TiSnS4 (space group Cmmm) / ML-r2SCAN+rVV10, without spin-orbit coupling, over all directions / effective mass of electrons: 0.3 m_e
Ga₂₁Al₂BSb₂₄ (space group C2/m), Sb-on-B antisite defect, in the growth that favours it most / ML-r2SCAN with HSE06 band edges (remark: further charges may be stable) / formation energy with the Fermi level at midgap: 1.5 eV
NbZnTl₃K₈O₃F₁₂ (space group I4mm) / ML-hybrid DFT (HSE06) / predicted band-gap energy: 3.3 eV
CsScP2SeS6 (space group C2) / ML-hybrid DFT (HSE06) / predicted band-gap energy: 3.0 eV
CdCu₂SiTeSe₃ (space group Cm), In-on-Cd substitution / ML-hybrid DFT (HSE06) (remark: further charges may be stable) / charge-state transition level (0/+) referenced to the VBM: 1.2 eV
MgTc₄P₃ (space group Im-3m) / ML-DFT (r2SCAN) / predicted band-gap energy: 0.0 eV
single-layer HfSe₂/Os(0001) / ML-r2SCAN+rVV10 with HSE06 band edges (remark: this method failed a lab check) / Schottky barrier Φn: 0.3 eV
amorphous SiO2/HfO2 with an oxide layer of Ti / ML-DFT (r2SCAN) (remark: a learned potential made the glass; this method failed a lab check; the HfO2 is largely crystalline) / Vt shift: -0.09 V
B-ended TiB₂(0001) with a Pd(111) overlayer / ML-r2SCAN+rVV10 (remark: this method failed a lab check) / work of interfacial separation per unit area: 4.5 J/m^2
YScFeCoRh6 (space group Pm-3m) / ML-DFT (r2SCAN) / average linear thermal expansivity at T = 300 K: 10 ppm/°C
ZrRaF₆ (space group Fm-3m), (1 1 1) face / ML-DFT (r2SCAN) / surface energy per unit area: 0.3 J/m^2
hexagonal Sm(0001)/rock-salt NdSb(100) interface / ML-r2SCAN+rVV10 (remark: this method failed a lab check) / interface separation energy: 1.7 J/m^2
RuIr₄CoVHf₅ (space group Pmmm) / ML-DFT (r2SCAN) (remark: without LO-TO splitting) / ω_max(Γ): 245 cm-1
ScBa₃Sb₃ (space group R3c), Mn-on-Sc substitution / ML-r2SCAN+rVV10 with HSE06 band edges (remark: further charges may be stable) / acceptor ionization energy (−/0): 0.3 eV
monolayer PtTe2 on Pd(111) / ML-r2SCAN+rVV10 / rigid work of separation: 1.9 J/m^2
CuIrCa (space group Pnma), (2 0 1) face / ML-DFT (r2SCAN) / electron work function: 3.3 eV
PtAg₃Co₈AlTa₄U (space group Amm2) / ML-r2SCAN, from the Fermi surface / mean plasma energy ħω_p: 2.0 eV
FePd15Cu4 (space group P4/mmm) / ML-DFT (r2SCAN) / average linear thermal expansivity at T = 300 K: 13 ppm/°C
Cr₂MoFeN₄F₂ (space group Cm) / ML-hybrid DFT (HSE06) / predicted band-gap energy: 0.7 eV
AsSb (space group F-43m), (1 1 0) face / ML-RPBE / ΔE_O (RPBE): 1.0 eV
Ag2ZnSnS4 (space group I-4) / ML-DFT (r2SCAN) / lattice contribution to the thermal conductivity at 300 K (directional average, single isotope per element, r2SCAN + BTE): 0.8 W m⁻¹ K⁻¹
InFeCu₂Se₄ (space group P2₁3), (1 0 0) face / ML-DFT (r2SCAN) / ionisation energy: 5.5 eV
SrPdSc2O6 (space group P21/c), (11-3) surface / ML-DFT (r2SCAN) / surface energy per unit area: 1.3 J/m^2
Tc3CN (space group P63mc), neutral N vacancy, N-rich / ML-DFT (r2SCAN) / ΔEf: 1.4 eV